These notes report only estimates from a machine-learned model of what the named methods would give, not calculations or measurements. Some random noise has been added.

Evaluating the film-substrate work of separation (including relaxation, with the impurity remaining on the surface where it is more stable) for Ir(111) bonded to baddeleyite-type HfO2(111) with Al at a dose of 6.2e14 cm^-2 in between (remark: this method failed a lab check: a work of adhesion's change between two substrates) with ML-predicted r2SCAN+rVV10 gives 2.2 J/m2.
Result for a pair of adjacent defects in monolayer WS2 comprising Fe occupying one W site and a single Cr adatom, ML-predicted HSE06 level, binding energy (neutral pair relative to its separate neutral parts, positive if bound): 4.3 eV.
ML-predicted r2SCAN work of separation (relaxed, with the impurity staying on whichever surface gives the lower energy) for the Co(0001)/TiO2(101) (rutile structure) junction incorporating Cl at a dose of 9.3e14 cm^-2 (remark: not checked against measurements): 0.0 J/m².
Evaluating the segregation energy for an extra Zr atom between lattice sites where RhO2 (relaxed from COD 1538934) meets Si(110) (remark: an idealized interface) with ML-predicted r2SCAN gives -2.59 eV.
In the ML-predicted HSE06 description of the first-neighbour pair formed by Se at a site normally held by O and Sb substituting for Al in θ-Al2O3, the binding energy (drop in energy from two distant neutral defects to one neutral pair) is -0.2 eV.
With ML-predicted HSE06, the binding energy (drop in energy from two distant neutral defects to one neutral pair) for Mo on the Ge sublattice paired with substitutional Cr on the Ge site at nearest-neighbour distance in germanium is 2.0 eV.
For a layer of Cr(110) on a substrate of Ta-ended tungsten carbide-type TaN(0001) with 2.7e14 O atoms per square centimetre sandwiched between them (remark: not checked against measurements), the ML-predicted r2SCAN relaxed film-substrate work of separation is 4.9 J/m².
For interstitial S at the AuCu/Ge(001) interface (remark: an idealized interface), the ML-predicted r2SCAN bulk-to-interface transfer energy (dopant energy at the best interface site minus that in the semiconductor) is about -1.85 eV.
This section concerns substitutional La on the Ge site with an interstitial Hf atom as its nearest neighbour in SiGe, ordered as zinc blende (the real alloy is random), whose binding energy (cost of moving the two defects far apart, all species neutral) in ML-predicted HSE06 is 2.2 eV.
Based on ML-predicted HSE06, the full dissociation energy (cost of separating the cluster into a vacancy and individual dopants, all neutral) for a vacancy decorated with two Zn and two As on adjacent substitutional sites in Ge is estimated at about 5.0 eV.
The ML-predicted r2SCAN value of the work of separation (relaxed separated slabs minus the joined interface, per unit area, with the impurity on its preferred side) for NiAl(110) deposited over 0.44 ML of F on MnP-type NiSi(111) (remark: not checked against measurements) is 0.94 J/m².
In the ML-predicted r2SCAN description of Sr(001) on LaScO3(100) (orthorhombic perovskite structure) with Cr at 10.9 atoms per nm² between them (remark: not checked against measurements), the relaxed work of separation is 1.0 J/m2.
Based on ML-predicted HSE06, the binding energy (drop in energy from two distant neutral defects to one neutral pair) for SiGe with a single Sb atom replacing Si sitting right next to a single Co atom replacing Ge is estimated at about 1.56 eV.
At the ML-predicted HSE06 level, the pair dissociation energy (energy needed to split the neutral pair into isolated neutral defects) for Cu on the Ge sublattice with a single Li interstitial as its nearest neighbour in SiGe, ordered as zinc blende (the real alloy is random) is about 1.3 eV.
In this work, the work of separation (relaxed separated slabs minus the joined interface, per unit area, with the impurity on its preferred side) for Sn(100) deposited over O impurities at 1.1e15 cm⁻² on SiO2(111) (α-cristobalite structure) (remark: not checked against measurements) at the ML-predicted r2SCAN level is 0.31 J/m2.
If you need the segregation energy (energy change on moving the dopant from inside the semiconductor to its most stable interface site) for Sb at a site normally held by Ge in the interfacial region of Mo (bcc)/Ge(110) (remark: an idealized interface), ML-predicted r2SCAN gives -1.7 eV.
The ML-predicted r2SCAN number for the work of separation (relaxed, with the impurity staying on whichever surface gives the lower energy) of a layer of Au(111) on a substrate of rhombohedral oxyfluoride-type YOF(0001) with 6.0 Zr atoms per square nanometre sandwiched between them (remark: not checked against measurements) is 0.3 J/m2.
For interstitial Cu paired with In occupying one Ge site at nearest-neighbour distance in SiGe (remark: all defects neutral), the pairwise binding energy at the ML-predicted HSE06 level of theory is 1.4 eV.
